compound  space group  case  functional  formation enthalpy [eV]
Y2Pd2Ga  C2/c  neutral Y vacancy, Y-rich  ML-r²SCAN  2.83
Si2TiN2  Immm  neutral N-site vacancy (V_N), at the N-rich extreme  ML-r²SCAN  2.93
Sc5Sr6O15  R32  neutral O-site vacancy (V_O), at the O-rich extreme  ML-r²SCAN  -0.20
Co5Li2B4  Fmmm  neutral Co-site vacancy (V_Co), at the Co-rich extreme  ML-r²SCAN  1.94